Predictions of a model fitted to DFT for possibly hypothetical materials.

Rb2Ba2Si3O9 (Pc, #7) by ML-DFT-r2SCAN => electronic part of the relative permittivity (ε_el) 2.69
KLuSe2 (R-3m, #166) by ML-DFT-HSE06 => electronic part of the relative permittivity (ε_el) 4.93
La5B2ClO10 (P-1, #2) by ML-DFT-HSE06 => electronic part of the relative permittivity (ε_el) 3.62
potassium triniobate (KNb3O8) (C2/c, #15) by ML-DFT-HSE06 => electronic part of the relative permittivity (ε_el) 4.13